Estimates, from a fitted model

For each compound: ML-estimated modulus of compression [GPa]; ML-estimated atomic volume [Å³]; ML-estimated melting point [kelvins]; ML-estimated enthalpy of formation ΔH_f [eV/atom]
Bi₆ClK₃O₁₀ is 30.1 19.8 1071 -1.45
C₄Cl₂FeO₄ is 9.7 18.5 514 -0.75
KLaLi₂O₃ (Pmmn) is 68 14.0 1388 -2.57
GeS₄Sn is 19.3 25 1000 -0.46
NbNiN is 254 10.9 1767 -0.75
Ge₅Yb₃ is 71 21 1331 -0.68
Al₂BaGd₂O₇ is 155 12.3 2097 -3.62
Ti2CoH8S2O14 is 45.8 9.7 761 -1.67
NiH2 is 144 5.8 902 0.01
EuCo3Se4 is 53 20 1263 -0.78
Ba4Ce3Nb2Bi2O18 is 90 15.8 1757 -3.02
La₀.₄₂Ca₀.₅₈MnO₃ is 166 11.0 1937 -2.75
Ba4MnFeN8 is 66 17.7 1254 -0.64
LiMgNiSi is 86 13.6 1246 -0.39
FeO₄Te is 111 11.9 1271 -1.39
O₄SbSc is 201 11.5 2121 -2.65
Co₄LaSb₉Si₃ is 101 21 1271 -0.31
Y6Ni21GeOs2 is 154 14.0 1573 -0.37
AsOSc is 103 15.4 1681 -2.33
CsGaO₂ is 69 18.3 1634 -2.12
K1.94Cd0.06Mn2O7 (Fd-3m) is 25.7 16.0 752 -1.52
Pd₂Pr₂Se₇ is 63 23 1363 -1.15
NdCu0.51In1.49 is 63 25 1304 -0.55
AgMnPS₄ is 37.4 21 1010 -0.55
Au₅Ge is 131 17.0 890 0.03
Cs₂F₆NaSc is 36.1 17.6 1128 -3.60
Cr₃.₇₉₂Co₂.₅₂₈Bi₀.₈W₀.₈₈ is 180 13.2 1517 0.04
Bi₃Ca₅ is 38.9 32 1588 -0.94
H₆In₂Os (Fm3̄m) is 51 10.5 733 0.02
HoInRh₂ is 146 17.8 1872 -0.81
Au₇B₃ is 158 14.2 1095 0.18
EuFe₂As₁.₅P₀.₅ is 47.6 17.8 1426 -0.74